Machine-learning estimates for known or invented materials (not calculations)

Y2Rh2Si (Immm) by ML-r2SCAN => B0 122 GPa
Mg4NbY5 (P4/mmm) by ML-r2SCAN => formation energy -0.01 eV per atom
Al2O3(01-12) (R-3c)/HfS3(001) (P2_1/m) interface by ML-r²SCAN+rVV10 (remark: this method failed a lab check) => work of separation (WoS) 0.39 J m-2
NiAgIn (Cmcm) by ML-r2SCAN => formation energy -0.05 eV per atom
Mg2V3GaGePd17 (Pm) by ML-r2SCAN => plasma energy 2.24 eV
Ca2Sc2O5 (I-42m), (001) face, from the bulk band edges by ML-r²SCAN+rVV10 => ionization potential 5.31 eV
Ba2CuO3 (Fddd), (010) surface, from the bulk band edges by ML-HSE06 => ionization potential 3.39 eV
Lu2InCu3O6 (P1) by ML-r2SCAN => optical dielectric constant calculated with r2SCAN 4.98
Ca2LaYNp2O12 (P2_1/c) by ML-r2SCAN => estimated band gap Eg 1.27 eV
Fe13Si3 (Amm2), paired Si-on-Fe and Fe-on-Si antisites, charge: 0 by ML-r2SCAN => defect formation energy E_form of a closely spaced antisite pair -0.02 eV
PbCu(SeO3)2 (C2/c), for T = 300 K by ML-r2SCAN => lattice thermal conductivity κ_pure of isotopically pure material 1.31 W m-1 K-1
amorphous 66WO3·34SnO2 by ML-r2SCAN (remark: a learned potential made the glass) => static k value 10.9
Ag(001)/CaZrO3(001) (orthorhombic perovskite type) by ML-r²SCAN+rVV10 with HSE06 band edges => n-type Schottky barrier 2.01 eV
GaAl2As3 (Cc), paired Al-on-Ga and Ga-on-Al antisites, charge: 0 by ML-r2SCAN => defect formation energy E_form of a closely spaced antisite pair 0.01 eV
Rh3Pt3Sn2 (Pmmm) by ML-r2SCAN => plasma energy 3.72 eV
HfO2 (Pca21), N on O's site by ML-r²SCAN with HSE06 band edges (remark: further charges may be stable) => (+1/0) level relative to the valence band maximum 1.76 eV
NbPd3(112) (I4/mmm) on MgAl2Se4(0001) (R-3m) by ML-r²SCAN+rVV10 with HSE06 band edges (remark: this method failed a lab check) => n-type Schottky barrier 0.31 eV
a-Ge29Te34Se37 by ML-r²SCAN+rVV10 (remark: a learned potential made the glass) => Young's modulus (Y) 17.8 GPa
Y3Re5O22 (R-3) by ML-r²SCAN0 => high-frequency relative permittivity 2.54
GeS(100) (Pnma) deposited on CsPbBr3(100) (Pm-3m) by ML-r²SCAN+rVV10 with HSE06 band edges => valence band offset of GeS with respect to CsPbBr3 -0.27 eV
YPt2CuSi2 (P-3m1) by ML-r2SCAN => elastic shear modulus 47.4 GPa
ZrSn2O6 (Pnnm) by ML-HSE06 => estimated band gap Eg 3.70 eV
ScTi4C5 (R-3m), (10-11) surface by ML-r2SCAN => surface energy per unit area 2.77 J m-2
Ti15Si9C (P6_3mc) by ML-r2SCAN => formation energy -0.84 eV per atom